ML estimates for possibly hypothetical materials (not simulated directly):

Compound  Space group  Method  Shear modulus [GPa]
Rh3AlSi3  P4_1  ML-DFT (PBEsol)  90
Sc5NiPt4  Cm  ML-DFT (r2SCAN)  40